Estimates from a network trained on simulations for known or invented materials

Formula, Space group, System, Functional, Remark, Result
tetragonal Zr2Ga2In, P4/mbm, -, ML-r²SCAN, -, electrical resistivity at 300 K 44.8 μΩ cm
Nb3N4, Fd-3m, -, ML-r²SCAN, -, rigidity modulus 152 GPa
monoclinic C12H17NS2, P2_1, at a temperature of 300 K, ML-r²SCAN, -, κ_lat without phonon-isotope scattering 1.19 W/m-K
amorphous As7Si6Te79Se8, -, -, ML-r2SCAN+D3, a learned potential made the glass, estimated band gap excluding tail states 0.97 eV
orthorhombic Hf2Cr4Si5(110) surface, Ibam, -, ML-r²SCAN, -, Cl adsorption energy (r2SCAN) -2.03 eV
tetragonal Sc5OsZn4(001) surface, P4/mmm, -, ML-r²SCAN, -, surface energy γ 1.43 J/m^2
monoclinic Ca6Al5InGa4Sn6, C2/m, -, ML-r²SCAN, -, Drude plasma energy ħΩ_p 3.27 eV
hexagonal Y3Sb2Se, P6_3/mmc, -, ML-r²SCAN, -, rigidity modulus 42.4 GPa
tetragonal FeIrPt2, I4/mmm, -, ML-r²SCAN, -, Drude plasma energy ħΩ_p 5.00 eV
SrS3, Pc, interstitial B, "an ML model of the study of a defect (r2SCAN, against HSE06's band edges)", further charges may be stable, "defect formation energy E_f (E_F at midgap, most favorable chemical potentials) 1.93 eV"
rhombohedral CaY4O8, R-3m, -, ML-HSE, -, estimated E_g 2.66 eV
orthorhombic Sr2Ca2SiGeTe8, Ama2, -, ML-r2SCAN and r2SCAN+rVV10, -, ε(0) 13.7
SrPt2Al2, P4/nmm, -, ML-r²SCAN, -, estimated E_g 0.00 eV
amorphous Zn0.42Al0.23Si0.21Ge0.14O1.47, -, -, ML-r2SCAN+rVV10, a learned potential made the glass, E 90 GPa
La5O2NS4, C2/m, Mg on La's site, ML-HSE, further charges may be stable, (0/+1) donor level above the valence band 0.47 eV
GaAsSb (Sb fraction 0.875)/In0.5Al0.25Ga0.25As0.875Sb0.125 heterostructure on a (001) InP substrate, -, -, ML-HSE06 with spin–orbit coupling, this method failed a lab check, band offset CBM(In0.5Al0.25Ga0.25As0.875Sb0.125) − CBM(GaAs0.125Sb0.875) -0.53 eV
LiO (11-20) on SrSi6N8 (110), -, -, ML-r2SCAN+rVV10 with HSE06 band edges, -, band offset VBM(LiO) − VBM(SrSi6N8) -1.00 eV
La (111) bonded to AlN (10−10), -, -, ML-r2SCAN+rVV10 with HSE06 band edges, -, φ_Bn 2.48 eV
orthorhombic Ba24Mn7O36(AsO4), Imm2, "(100) facet, from the bulk band edges", ML-r2SCAN+U, -, ionization energy 2.96 eV
monoclinic Zr7Ga7Pd6C15S14, P2_1/m, -, ML-r²SCAN, -, bulk modulus K 76 GPa
TiSe2 (0001) on a cubic C (111) substrate, -, -, ML-r2SCAN+rVV10 with HSE06 band edges, this method failed a lab check, φ_Bn 3.61 eV
Ir (111) bonded to corundum-type Ga2O3 (01−12), -, -, ML-r2SCAN+rVV10, this method failed a lab check, W_sep 1.80 J/m^2
orthorhombic Ag2HgThO4, Pmn2_1, oxygen on the thorium site, ML-r2SCAN with HSE06 band edges, further charges may be stable, (0/+1) donor level above the valence band 0.64 eV
trigonal Sc3Nb8B7(0001) surface, P-3m1, -, ML-r²SCAN, -, surface energy γ 1.76 J/m^2